Predictions of a model fitted to DFT for materials that may not exist (not first-principles results)

When CrKS₃Se in P2₁/m, No. 11 is calculated with ML-r²SCAN+rVV10 shifted to the HSE06 gap, the predicted E_onset − Eg is 0.304 eV.
We ran ML-r²SCAN+rVV10 shifted to the HSE06 gap on AgCl₃Ge in P2₁/m, No. 11 and found that its predicted E_onset − Eg is 0.201 eV.
When Gd₂HfO₅ in Cmcm, No. 63 is calculated with ML-r²SCAN shifted to the HSE06 gap, the predicted E_onset − Eg is 0.434 eV.
When Cs₂In₂O₆Pt in C2/m, No. 12 is calculated with ML-r²SCAN shifted to the HSE06 gap, the predicted E_onset − Eg is 0.369 eV.
When BKNa₂P₂ in C2/c, No. 15 is calculated with ML-r²SCAN+rVV10 shifted to the HSE06 gap, the predicted E_onset − Eg is 0.371 eV.
When K₂SSe₂Tl₂ in C2/m, No. 12 is calculated with ML-r²SCAN+rVV10 shifted to the HSE06 gap, the predicted E_onset − Eg is 0.257 eV.
We ran ML-r²SCAN shifted to the HSE06 gap on CuF₆Si in Cmcm, No. 63 and found that its predicted E_onset − Eg is 0.091 eV.
We ran ML-r²SCAN shifted to the HSE06 gap on Mn₃O₈V₂ in Fd-3m, No. 227 and found that its predicted E_onset − Eg is 0.094 eV.
When K₁₄Li₂N₃₀Ti₈U₇ in I4/mmm, No. 139 is calculated with ML-r²SCAN shifted to the HSE06 gap, the predicted E_onset − Eg is 0.264 eV.
When Ca₂O₆PtSn in P2₁/c, No. 14 is calculated with ML-r²SCAN shifted to the HSE06 gap, the predicted E_onset − Eg is 0.339 eV.
When CsRb2Cd2Cl7 in I4/mmm is calculated with ML-r²SCAN+rVV10 shifted to the HSE06 gap, the predicted E_onset − Eg is 0.652 eV.
When Cd₈Cs₂₁F₄₃Ni₃ in P2₁/c, No. 14 is calculated with ML-r²SCAN shifted to the HSE06 gap, the predicted E_onset − Eg is 1.127 eV.
When CuHf₂O₁₂Pt₂TiTl₂ in C2/m, No. 12 is calculated with ML-r²SCAN shifted to the HSE06 gap, the predicted E_onset − Eg is 0.211 eV.
We ran ML-r²SCAN+rVV10 shifted to the HSE06 gap on Cl₆Mg₂V in P-1, No. 2 and found that its predicted E_onset − Eg is 0.334 eV.
When Br₆PbTc in C2/m, No. 12 is calculated with ML-r²SCAN+rVV10 shifted to the HSE06 gap, the predicted E_onset − Eg is 0.128 eV.
We ran ML-r²SCAN+rVV10 shifted to the HSE06 gap on C₁₀H₂₈BrN₅O₁₁S in C2, No. 5 and found that its predicted E_onset − Eg is 0.037 eV.
When PbSeBr2 in Pnna is calculated with ML-r²SCAN+rVV10 shifted to the HSE06 gap, the predicted E_onset − Eg is 0.175 eV.
When Ga₄GeTe₇ in Pmn2₁, No. 31 is calculated with ML-r²SCAN+rVV10 shifted to the HSE06 gap, the predicted E_onset − Eg is 0.273 eV.
When Br₂LaNpO₂ in I-42m, No. 121 is calculated with ML-r²SCAN shifted to the HSE06 gap, the predicted E_onset − Eg is 0.091 eV.
When Cl₅W in P-1, No. 2 is calculated with ML-r²SCAN+U+rVV10 shifted to the HSE06 gap, the predicted E_onset − Eg is 0.208 eV.
When LaLi₂Te₄Y in P2/m, No. 10 is calculated with ML-r²SCAN+rVV10 shifted to the HSE06 gap, the predicted E_onset − Eg is 0.915 eV.
When C3H6ClPtO in P21/c is calculated with ML-r²SCAN+rVV10 shifted to the HSE06 gap, the predicted E_onset − Eg is 0.090 eV.
We ran ML-r²SCAN+U shifted to the HSE06 gap on MnNiO₆Te in C2/c, No. 15 and found that its predicted E_onset − Eg is 0.159 eV.
When C₃H₄N₃OKS₃ in P-1, No. 2 is calculated with ML-r²SCAN+rVV10 shifted to the HSE06 gap, the predicted E_onset − Eg is 0.088 eV.
When Fe3V2O8 in I-4 is calculated with ML-r²SCAN+U shifted to the HSE06 gap, the predicted E_onset − Eg is 0.088 eV.
We ran ML-r²SCAN+rVV10 shifted to the HSE06 gap on CrS₃Si in R-3, No. 148 and found that its predicted E_onset − Eg is 0.226 eV.
When Sr3Ac4Ce2Pa3N15 in Pmn21 is calculated with ML-r²SCAN shifted to the HSE06 gap, the predicted E_onset − Eg is 0.227 eV.
We ran ML-r²SCAN+U shifted to the HSE06 gap on CrF₅Tl₂ in P4/mmm, No. 123 and found that its predicted E_onset − Eg is 0.921 eV.
We ran ML-r²SCAN shifted to the HSE06 gap on Li₇O₆Os in P1, No. 1 and found that its predicted E_onset − Eg is 0.087 eV.
When Li₅O₆Tc in C2/m, No. 12 is calculated with ML-r²SCAN shifted to the HSE06 gap, the predicted E_onset − Eg is 0.214 eV.
When B₃Mg₄O₉Rb in Ama2, No. 40 is calculated with ML-r²SCAN shifted to the HSE06 gap, the predicted E_onset − Eg is 0.781 eV.
When In₄K₇NaO₁₂Rb₄ in P-1, No. 2 is calculated with ML-r²SCAN shifted to the HSE06 gap, the predicted E_onset − Eg is 0.086 eV.